Within ML-r2SCAN meta-GGA, VPd2 on Si(001), with segregated In is found to have an interface energy of -0.4 J/m².
Within ML-r2SCAN meta-GGA, the VIr/InAlAs2 (001) metal-semiconductor junction is found to have an interface energy of 1.2 J/m².
the CoSn2/SiGe (110) metal-semiconductor junction was studied in ML-r2SCAN meta-GGA, where its interface energy equals 0.7 J/m².
the NiGe/BP (110) metal-semiconductor junction was studied in ML-r2SCAN meta-GGA, where its interface energy equals 1.7 J/m².